Surrogate-model predictions

A vacancy of N next to interstitial Cu in wurtzite GaN (P63mc) was studied in ML-HSE06, where its binding energy (positive if they attract) (v_N(0) + Cu_i(+1) → v_N–Cu_i(+1)) equals 1.47 eV. The Ta$_{Si}$–Al$_{Si}$ center in β-trisilicon tetranitride (P6$_{3}$/m, #176) was studied in ML-HSE06, where its binding energy (positive if they attract) (Al_Si(0) + Ta_Si(+1) → Al_Si–Ta_Si(+1)) equals 0.11 eV. Within ML-predicted HSE06, the Nb$_{Zr}$–Mg$_{Zr}$ center in monoclinic zirconium(IV) oxide (P2$_{1}$/c, #14) (remark: shallow levels aren't counted) is found to have a transition level above valence band (+1/-1) of 1.17 eV. The F$_{i}$–Se$_{O}$ center in indium gallium zinc oxide (InGaZnO$_{4}$) (P2/m, #10) (modeled as an ordered alloy) was studied in surrogate HSE06 (remark: shallow levels aren't counted), where its transition level above valence band (+4/+3) equals 0.08 eV. Within ML-HSE06, Mn on Al's site next to interstitial Co in wurtzite AlN (P63mc) is found to have a binding energy (positive if they attract) (Mn_Al(0) + Co_i(+2) → Mn_Al–Co_i(+2)) of 0.72 eV. Within ML-estimated HSE06, vanadium in an interstitial position neighboring fluorine in an interstitial position in ferroelectric orthorhombic hafnium(IV) oxide (remark: shallow levels aren't counted) is found to have a transition level above valence band (+2/+1) of 2.79 eV. A vanadium substitutional on silicon neighboring a selenium substitutional on silicon in 4H-carborundum was studied in ML-estimated HSE06, where its binding energy (positive if they attract) (Se_Si(0) + vanadium_Si(-1) → Se_Si–vanadium_Si(-1)) equals 0.44 eV. Tungsten hopping between interstitial positions in diamond-cubic elemental silicon (Fd$\bar{3}$m, #227) (charge state +2) was studied in estimated HSE06, where its migration barrier equals 1.72 eV. Within estimated r²SCAN, manganese hopping between interstitial positions in zircon-type hafnium(IV) silicate (I4$_{1}$/amd, #141) (charge state +3) is found to have a migration barrier of 0.67 eV. In on Al's site next to Ti on Al's site in alpha-Al2O3 (R-3c) was studied in estimated HSE06, where its binding energy (positive if they attract) (In_Al(-2) + Ti_Al(-1) → In_Al–Ti_Al(-3)) equals -0.23 eV. Aluminum hopping between interstitial positions in zinc-blende indium monophosphide (F$\bar{4}$3m, #216) (charge state +3) was studied in estimated r²SCAN, where its migration barrier equals 1.47 eV. The Mg$_{B}$–Cd$_{B}$ center in h-boron nitride (P6$_{3}$/mmc, #194) was studied in ML-HSE06, where its binding energy (positive if they attract) (Cd_B(0) + Mg_B(0) → Cd_B–Mg_B(0)) equals 1.39 eV. Within ML-predicted HSE06, Nb on Ga's site next to P on Ga's site in zinc-blende GaAs (F-43m) is found to have a binding energy (positive if they attract) (Fermi level at mid-gap) of 0.16 eV. The Na$_{Ge}$–Mn$_{Ge}$ center in diamond-cubic germanium (Fd$\bar{3}$m, #227) was studied in ML-HSE06 (remark: shallow levels aren't counted), where its transition level above valence band (-1/-2) equals 0.56 eV. Within surrogate HSE06, As on O's site next to interstitial Cl in bixbyite In2O3 (Ia-3) (remark: shallow levels aren't counted) is found to have a transition level above valence band (+6/+4) of 0.88 eV. Hf migration by the interstitial mechanism in ZnS (F-43m) (zinc-blende, charge 0) was studied in ML-predicted r²SCAN, where its migration barrier equals 1.2 eV. The W$_{La}$–Hf$_{La}$ center in hexagonal lanthanum sesquioxide was studied in ML-estimated HSE06 (remark: shallow levels aren't counted), where its transition level above valence band (-1/-2) equals 4.69 eV. Within ML-HSE06, Te on O's site next to interstitial Ga in β-Ga2O3 (C2/m) is found to have a binding energy (positive if they attract) (Te_O(0) + Ga_i(+3) → Te_O–Ga_i(+3)) of 0.47 eV. Within ML-estimated HSE06, the Se$_{O}$–Li$_{Hf}$ center in ordered Hf$_{0.5}$Zr$_{0.5}$O$_{2}$ (Pc, #7) (modeled as an ordered alloy) is found to have a binding energy (positive if they attract) (Li_Hf(-1) + Se_O(+2) → Li_Hf–Se_O(+1)) of 4.09 eV. Within ML-predicted HSE06, F on S's site next to In on Mo's site in 2H-MoS2 (P63/mmc) is found to have a binding energy (positive if they attract) (between neutral defects) of 1.76 eV. Niobium hopping between interstitial positions in orthorhombic yttrium(III) fluoride (Pnma, #62) (charge state +2) was studied in surrogate r²SCAN, where its migration barrier equals 1.91 eV. The V$_{O}$–In$_{Ti}$ center in anatase titanium(IV) oxide (I4$_{1}$/amd, #141) was studied in ML-HSE06, where its binding energy (positive if they attract) (Fermi level at the host's own trapped hole's level) equals -0.01 eV. Within ML-predicted HSE06, the Cd$_{Si}$–C$_{Si}$ center in low quartz (silicon(IV) oxide) is found to have a binding energy (positive if they attract) (Fermi level at mid-gap) of 0.89 eV. Within estimated HSE06, the B$_{Cd}$–As$_{Te}$ center in cubic cadmium(II) telluride is found to have a binding energy (positive if they attract) (Fermi level at the valence band's top) of 0.1 eV.